According to ML-r2SCAN+rVV10, Sr2YFe3Sb4 (P-4m2) has a predicted band gap of 0.00 eV. According to ML-r2SCAN+rVV10, Fm-3m CaSe(100) on R-3m BaTiF6(01-12) (remark: this method failed a lab check) has a work of separation of 0.46 J/m².